Task: estimate the ML-r2SCAN result for the (101) surface of MgBi2GeN4 [I-42m].
Answer: predicted surface band gap 0.79 eV

Q: What does ML-r2SCAN give for Nb₃PdIr₂ [#164]?
A: The C44 is 93.3 GPa.